Approximate values from a learned model (not calculations)

Formula & Theory & Remark & Work of separation [J m⁻²] \\
\hline
Pm$\bar{3}$m MgAg(100)/Fm$\bar{3}$m HfN(100) junction & ML-r2SCAN+rVV10 & this method failed a lab check & 1.7 \\
P6$_3$/mmc BN(0001)/P2$_1$/c Ca$_3$WO$_6$(001) junction & ML-r2SCAN+rVV10 & this method failed a lab check & 0.5 \\
Pnma Ni$_3$B(011)/R$\bar{3}$m Bi(01$\bar{1}$2) junction & ML-r2SCAN+rVV10 & this method failed a lab check & 2.3 \\
Imma SiB$_3$(010)/Fd$\bar{3}$m Si(100) junction & ML-r2SCAN+rVV10 & this method failed a lab check & 2.9 \\